Approximate values: calculated results with some random noise added.

Method: approximate HSE06; property: binding energy (positive = bound) for EF = Ev + Eg/2; structure: the (In_Ga–F_O) defect complex in monoclinic gallium sesquioxide; value: about 0.14 eV.
With the approximate r2SCAN functional, the binding energy (positive = bound) for N_Se⁻ + V_W⁰ → (N_Se–V_W)⁻ for the (V_W–N_Se) defect complex in 2H-tungsten(IV) selenide (P6_3/mmc) works out to -0.18 eV.
For C on B's site next to O on N's site in BN (F-43m), the approximate PBE0 binding energy (positive = bound) for C_B⁻ + O_N⁰ → (C_B–O_N)⁻ is 2.36 eV.
Modelling Si on Y's site next to interstitial H in cubic Y2O3 (Ia-3) with approximate PBE0, one finds that the binding energy (positive = bound) for Si_Y⁺ + H_i⁺ → (Si_Y–H_i)²⁺ is about -0.02 eV.
Approximate HSE06 predicts the binding energy (positive = bound) for Mg_Zr⁺ + Ti_Zr⁺ → (Mg_Zr–Ti_Zr)²⁺ for Mg on Zr's site next to Ti on Zr's site in monoclinic ZrO2 (P21/c) (remark: the host may rearrange around Mg_Zr–Ti_Zr(+2); the host may rearrange around Mg_Zr(+1)) to be -0.01 eV.
For the (La_Zr–C_O) defect complex in hafnium zirconate (Pc, ordered alloy), the binding energy (positive = bound) for C_O²⁺ + La_Zr⁻ → (C_O–La_Zr)⁺ at the approximate PBE0 level of theory is 0.87 eV.
The approximate r2SCAN value of the binding energy (positive = bound) for Cd_Ga⁻ + F_i⁺ → (Cd_Ga–F_i)⁰ for the (F_i–Cd_Ga) defect complex in wurtzite gallium mononitride (remark: Cd_Ga–F_i can rearrange into a lower defect; F_i can rearrange into a lower defect) is about 0.66 eV.
Density functional theory with approximate HSE06 puts the binding energy (positive = bound) for Ca_Zr⁰ + Mg_Zr⁰ → (Ca_Zr–Mg_Zr)⁰ for Ca on Zr's site next to Mg on Zr's site in monoclinic ZrO2 (P21/c) (remark: the host may rearrange around Ca_Zr–Mg_Zr(0); the host may rearrange around Ca_Zr(0)) at 0.96 eV.
[approximate PBE0] The binding energy (positive = bound) for La_Hf⁺ + Sc_Hf⁺ → (La_Hf–Sc_Hf)²⁺ for La on Hf's site next to Sc on Hf's site in HfZrO4 (Pc, an ordered alloy) (remark: the host may rearrange around La_Hf–Sc_Hf(+2); the host may rearrange around La_Hf(+1); the host may rearrange around Sc_Hf(+1)) is 0.9 eV.
The value we adopt for the approximate HSE06 binding energy (positive = bound) for EF = Ev + Eg/2 of the (H_i–V_S) defect complex in molybdenite (moly disulfide) (P6_3/mmc) is 2.25 eV.
For reference, the approximate PBE0 binding energy (positive = bound) for Y_Al⁰ + N_i⁻ → (Y_Al–N_i)⁻ for the (N_i–Y_Al) defect complex in wurtzite aluminium nitride is about 1.00 eV.
Using approximate HSE06, we find that the binding energy (positive = bound) for C_O⁶⁺ + Zr_In⁺ → (C_O–Zr_In)⁷⁺ for the (Zr_In–C_O) defect complex in cubic diindium trioxide (remark: C_O–Zr_In(+7) may not be converged; C_O(+6) may not be converged) is -2.3 eV.
For reference, the approximate HSE06 binding energy (positive = bound) for p-type limit, EF = Ev for the (V_Sb–Ga_Sb) defect complex in zinc-blende gallium(III) antimonide (F-43m) (remark: Ga_Sb–v_Sb(0) may not be converged; Ga_Sb–v_Sb can rearrange into a lower defect; Ga_Sb(0) may not be converged; v_Sb can rearrange into a lower defect) is about 0.35 eV.
